Estimates, from a fitted model

For each compound: ML-estimated modulus of rigidity [GPa]; ML-estimated volume per atom [Å³]
Al<sub>0.68</sub>Ga<sub>0.12</sub>Ni<sub>6.32</sub>W<sub>0.88</sub> 90 11.47
P<sub>6</sub>H<sub>24</sub>Mo<sub>6</sub>O<sub>19</sub> 15 10.82
Al<sub>2</sub>Ti<sub>2</sub>O<sub>7</sub> 78 11.16
CrH<sub>3</sub>SO<sub>6</sub> 31 9.76
Y<sub>4</sub>Ni<sub>13</sub>N<sub>4</sub> 68 12.52
Ti2N2O 90 11.14
BaH2C2O4 13 12.53
SrH<sub>4</sub>O<sub>3</sub> 21 9.52
LaAl<sub>0.4</sub>Ni<sub>4.6</sub> 58 14.57
Co(FeB)2 110 8.77
Hf<sub>6</sub>AlSiC<sub>4</sub> (P6<sub>3</sub>/mmc, #194) 130 14.59
Ta<sub>0.3</sub>Nb<sub>0.7</sub>C<sub>0.98</sub> 210 11.01
V<sub>2</sub>CS 110 11.52
BaLiCl<sub>3</sub> 19 23.8
GaSiNi6C4 67 9.90
NaPr<sub>3</sub>Br<sub>9</sub>Cl 12 29.8
YFe 33 20.6
Au<sub>0.95</sub>Cd<sub>0.05</sub> 28 17.00
Hf<sub>3</sub>Cd<sub>2</sub>Ge<sub>4</sub> 65 18.68
Sr<sub>2</sub>Ge<sub>0.79</sub>Sn<sub>0.18</sub>Si<sub>0.02</sub>Sb<sub>0.01</sub> 17 34.5
Pd0.25Zn0.75Pb0.94O2 29 14.85
Pm-3m CsZnF3 34 15.60
CaMn(PS<sub>4</sub>)<sub>2</sub> (C2/m, #12) 16 22.8
CaAl<sub>2</sub>Fe<sub>2</sub>O<sub>7</sub> 50 12.42